These calculated values have been blurred a little, so none is exact

approximate hybrid DFT (HSE06) predicts that Be on Ga's site next to Fe on Ga's site in beta-Ga2O3 (C2/m) has a pairing energy for (Be$_{\mathrm{Ga}}$-Fe$_{\mathrm{Ga}}$)$^{•}$ formed from Be$_{\mathrm{Ga}}^{×}$ + Fe$_{\mathrm{Ga}}^{•}$ (positive if bound) of 0.81 eV. approximate hybrid DFT (HSE06) gives the complex formed by zirconium-site hafnium and zirconium-site tantalum in monoclinic zirconia a pairing energy for (Hf$_{\mathrm{Zr}}$-Ta$_{\mathrm{Zr}}$)$^{×}$ formed from Hf$_{\mathrm{Zr}}^{×}$ + Ta$_{\mathrm{Zr}}^{×}$ (positive if bound) of -0.02 eV. approximate DFT (r2SCAN) predicts that migration of the arsenic interstitial in β-silicon nitride (1+ charge state) has a migration barrier height along [0 0 1] of 0.1 eV. approximate hybrid DFT (HSE06) gives the complex formed by hafnium-site aluminum and hafnium-site yttrium in hafnium oxide (Pca2$_1$) (remark: the host may rearrange around Al_Hf–Y_Hf(+1)) a (+/0) CTL above the VBM of 0.07 eV. approximate hybrid DFT (HSE06) predicts that the complex formed by titanium-site aluminum and strontium-site sodium in tetragonal strontium titanate (remark: sensitive to the host's soft mode; the perfect host can distort, which the reference lacks) has a pairing energy for (Al$_{\mathrm{Ti}}$-Na$_{\mathrm{Sr}}$)′′ formed from Al$_{\mathrm{Ti}}$′ + Na$_{\mathrm{Sr}}$′ (positive if bound) of -0.16 eV. approximate hybrid DFT (HSE06) gives the complex formed by gallium-site beryllium and nitrogen-site phosphorus in wurtzite gallium nitride (P6$_3$mc) (remark: Be_Ga–P_N can rearrange into a lower defect) a pairing energy for (Be$_{\mathrm{Ga}}$-P$_{\mathrm{N}}$)$^{×}$ formed from Be$_{\mathrm{Ga}}^{×}$ + P$_{\mathrm{N}}^{×}$ (positive if bound) of 1.54 eV. approximate hybrid DFT (HSE06) gives the complex formed by oxygen-site carbon and aluminum-site calcium in α-alumina (remark: C_O–Ca_Al(+5) may not be converged; C_O(+6) may not be converged) a pairing energy for Fermi energy at the valence band edge (positive if bound) of 3.16 eV. approximate hybrid DFT (HSE06) gives the complex formed by a phosphorus substitutional and a silicon substitutional in diamond-cubic germanium (Fd-3m) a pairing energy for Fermi energy at the conduction band edge (positive if bound) of 0.15 eV. approximate hybrid DFT (HSE06) predicts that the complex formed by antisite boron on the nitrogen sublattice and boron-site silicon in hexagonal boron nitride has a pairing energy for neutral pair from neutral constituents (positive if bound) of 2.39 eV. approximate hybrid DFT (HSE06) predicts that F on O's site next to Mg on Ti's site in rutile TiO2 (P42/mnm) (remark: sensitive to the host's soft mode; the host may rearrange around F_O–Mg_Ti(+1)) has a (+/−) CTL above the VBM of -0.03 eV. approximate hybrid DFT (HSE06) gives the complex formed by aluminum-site gallium and aluminum-site lithium in wurtzite aluminum nitride (P6$_3$mc) a (+/0) CTL above the VBM of 0.12 eV. approximate DFT (r2SCAN) predicts that migration of the silver interstitial in rutile tin dioxide (1+ charge state) has a migration barrier height along [0 0 1] of 0.27 eV.